Properties predicted by machine learning for possibly hypothetical materials (not simulated directly).

At the ML-DFT-r2SCAN level, largely disordered Pb3Zr on amorphous HfO2 (remark: a learned potential made the glass) shows an unrelaxed W_ad of 1.2 J/m^2.
According to ML-DFT-r2SCAN, a-ZrO2 covered by Sn3Y (remark: a learned potential made the glass) has an unrelaxed W_ad of 1.6 J/m^2.
According to ML-DFT-r2SCAN, Pd3Mo on amorphous ZrO2 with 2 O/nm² between them (remark: a learned potential made the glass) has an unrelaxed W_ad of 2.3 J/m^2.
According to ML-DFT-r2SCAN, Al3Sn on amorphous HfO2 (remark: a learned potential made the glass) has an unrelaxed W_ad of 1.8 J/m^2.
At the ML-DFT-r2SCAN level, a-HfO2 covered by BaGa (remark: a learned potential made the glass) shows an unrelaxed W_ad of 2.1 J/m^2.
According to ML-DFT-r2SCAN, a-ZrO2 covered by crystalline Hf3TiN4, interfacial oxygen 7 nm⁻² (remark: a learned potential made the glass) has an unrelaxed W_ad of 5.4 J/m^2.
At the ML-DFT-r2SCAN level, a-ZrO2 covered by InPd (remark: a learned potential made the glass) shows an unrelaxed W_ad of 0.6 J/m^2.
According to ML-DFT-r2SCAN, a-HfO2 covered by crystalline Ir3Hf (remark: a learned potential made the glass) has an unrelaxed W_ad of 3.3 J/m^2.
At the ML-DFT-r2SCAN level, a-ZrO2 covered by crystalline Zr3MoC4 (remark: a learned potential made the glass) shows an unrelaxed W_ad of 2.1 J/m^2.
According to ML-DFT-r2SCAN, Sn3Sc on amorphous Al2O3 (remark: a learned potential made the glass) has an unrelaxed W_ad of 1.1 J/m^2.
According to ML-DFT-r2SCAN, a-HfO2 covered by Nb3Rh (remark: a learned potential made the glass) has an unrelaxed W_ad of 3.0 J/m^2.
According to ML-DFT-r2SCAN, a-HfO2 covered by Cr3Pd (remark: a learned potential made the glass) has an unrelaxed W_ad of 2.3 J/m^2.
At the ML-DFT-r2SCAN level, IrSi3 on amorphous Al2O3 with 4.5 O/nm² between them (remark: a learned potential made the glass) shows an unrelaxed W_ad of 2.6 J/m^2.
At the ML-DFT-r2SCAN level, a-HfO2 covered by Sn3Au (remark: a learned potential made the glass) shows an unrelaxed W_ad of 0.5 J/m^2.
At the ML-DFT-r2SCAN level, a-SiO2 covered by HfMo (remark: a learned potential made the glass) shows an unrelaxed W_ad of 2.9 J/m^2.
At the ML-DFT-r2SCAN level, AgAu on amorphous Al2O3 (remark: a learned potential made the glass) shows an unrelaxed W_ad of 0.6 J/m^2.
At the ML-DFT-r2SCAN level, a-Al2O3 covered by crystalline MgNb (remark: a learned potential made the glass) shows an unrelaxed W_ad of 2.5 J/m^2.
According to ML-DFT-r2SCAN, a-ZrO2 covered by crystalline MoRe (remark: a learned potential made the glass) has an unrelaxed W_ad of 2.9 J/m^2.
At the ML-DFT-r2SCAN level, a-Al2O3 covered by largely disordered IrNi (remark: a learned potential made the glass) shows an unrelaxed W_ad of 1.6 J/m^2.
According to ML-DFT-r2SCAN, a-ZrO2 covered by AuCu (remark: a learned potential made the glass) has an unrelaxed W_ad of 0.9 J/m^2.
According to ML-DFT-r2SCAN, W3Tl on amorphous HfO2 (remark: a learned potential made the glass) has an unrelaxed W_ad of 0.8 J/m^2.
At the ML-DFT-r2SCAN level, a-HfO2 covered by largely disordered Al3Pt, interfacial oxygen 4.5 nm⁻² (remark: a learned potential made the glass) shows an unrelaxed W_ad of 3.3 J/m^2.
According to ML-DFT-r2SCAN, a-Al2O3 covered by crystalline CoOs, interfacial oxygen 7 nm⁻² (remark: a learned potential made the glass) has an unrelaxed W_ad of 1.3 J/m^2.
According to ML-DFT-r2SCAN, a-SiO2 covered by Al3La (remark: a learned potential made the glass) has an unrelaxed W_ad of 1.5 J/m^2.